A fitted model's guesses for materials that may not exist (not calculations):

At the ML-r²SCAN level, EuCa2 intermetallic (space group P3m1) shows a predicted band gap of 0.00 eV. At the ML-r²SCAN+rVV10 level, the hafnium tin oxide Hf5Sn7O24 (space group P1) shows a predicted band gap of 3.08 eV. According to ML-r²SCAN+rVV10, In3PSSe2 (space group Cm) has a predicted band gap of 0.97 eV. At the ML-r²SCAN level, the vanadium platinum arsenide V12Pt3As (space group Pmmm) shows a predicted band gap of 0.00 eV. According to ML-r²SCAN, the rhodium indium tin boride Rh6In3Sn2B2 (space group P-62m) has a predicted band gap of 0.00 eV. At the ML-r²SCANh level, the silver tungsten fluoride AgWF6 (space group P-1) shows a predicted band gap of 1.99 eV. According to ML-r²SCAN, the gadolinium zinc gallium silicide GdZnGa2Si (space group C2/m) has a predicted band gap of 0.00 eV. According to ML-r²SCAN, LaTa4GeIr6 (space group I-4) has a predicted band gap of 0.00 eV. According to ML-r²SCAN, Cr3Co4Zn intermetallic (space group Cmmm) has a predicted band gap of 0.00 eV. According to ML-r²SCAN, Pa2BiTe (space group I41/amd) has a predicted band gap of 0.00 eV. At the ML-r²SCAN level, KNaSbWO6 (space group P4bm) shows a predicted band gap of 0.00 eV. According to ML-r²SCAN, the calcium copper hydride Ca2CuH6 (space group I4/mmm) has a predicted band gap of 0.00 eV.